ML estimates for materials that may not exist (not first-principles results):

Germanium on the magnesium site (Ge_{Mg}) in olivine-type Mg₂GeSe₄ was studied in ML-r²SCAN with HSE06 band edges (remark: further charges may be stable), where its transition level above valence band (+1/0) equals 0.83 eV.
Within ML-HSE06 hybrid DFT, O vacancy in Mg2HfTiO6 (space group P1) (remark: further charges may be stable) is found to have a transition level above valence band (+1/0) of 4.26 eV.
Zr on Y's site in Y3CuGeSe7 (space group P63) was studied in ML-HSE06 hybrid DFT (remark: further charges may be stable), where its transition level above valence band (+1/0) equals 1.67 eV.
A chromium substitutional on titanium (Cr_{Ti}) in orthorhombic Y₂TiO₅ (space group Pnma) was studied in ML-DD-RSH-CAM (remark: further charges may be stable), where its transition level above valence band (+1/0) equals 1.84 eV.
Within ML-HSE06 hybrid DFT, a gallium substitutional on zirconium (Ga_{Zr}) in monoclinic zirconium(IV) oxide (space group P2₁/c) (remark: further charges may be stable) is found to have a transition level above valence band (+1/0) of 0.63 eV.
Within ML-r²SCAN with HSE06 band edges, Zn on K's site in K2ZnH4 (space group I4/mmm) (remark: further charges may be stable) is found to have a transition level above valence band (+1/0) of 2.77 eV.
Within ML-r²SCAN with HSE06 band edges, N on O's site in NaPbB5O9 (space group P21/c) (remark: further charges may be stable) is found to have a transition level above valence band (+1/0) of 0.96 eV.
Si vacancy in OsSi4As4 (space group P1) was studied in ML-r²SCAN with HSE06 band edges (remark: further charges may be stable), where its transition level above valence band (+1/0) equals 0.47 eV.
Sulfur on the zinc site (S_{Zn}) in orthorhombic SrZnGa₂S₅ (space group Pna2₁) was studied in ML-r²SCAN+rVV10 with HSE06 band edges (remark: further charges may be stable), where its transition level above valence band (+1/0) equals 0.86 eV.
A gadolinium substitutional on strontium (Gd_{Sr}) in rhombohedral Sr₃InRhO₆ (space group R-3c) was studied in ML-DD-RSH-CAM (remark: further charges may be stable; 4f levels left out), where its transition level above valence band (+1/0) equals 3.66 eV.
A promethium substitutional on calcium (Pm_{Ca}) in tetragonal ordered Sr₀.₅Ca₀.₅Se (space group P4/nmm) was studied in ML-HSE06 hybrid DFT (remark: further charges may be stable; 4f levels left out), where its transition level above valence band (+1/0) equals 2.97 eV.
Within ML-HSE06 hybrid DFT, a hydrogen substitutional on oxygen (H_{O}) in rhombohedral Pr₆MoO₁₂ (space group R-3) (remark: further charges may be stable; 4f levels left out) is found to have a transition level above valence band (+1/0) of 2.79 eV.
A fluorine substitutional on oxygen (F_{O}) in tetragonal lutetium vanadate (space group I4₁/a) was studied in ML-HSE06 hybrid DFT (remark: further charges may be stable), where its transition level above valence band (+1/0) equals 2.42 eV.
A carbon substitutional on nitrogen (C_{N}) in tetragonal MgGa₂GeN₄ (space group I-42m) was studied in ML-HSE06 hybrid DFT (remark: further charges may be stable), where its transition level above valence band (+1/0) equals 0.13 eV.
An aluminum substitutional on magnesium (Al_{Mg}) in orthorhombic ordered Mg₀.₅Cd₀.₅Te (space group Pmn2₁) was studied in ML-HSE06 hybrid DFT (remark: further charges may be stable), where its transition level above valence band (+1/0) equals 2.31 eV.
Within ML-HSE06 hybrid DFT, a fluorine substitutional on oxygen (F_{O}) in trigonal Mg₂ZnO₃ (space group P-3m1) (remark: further charges may be stable) is found to have a transition level above valence band (+1/0) of 4.96 eV.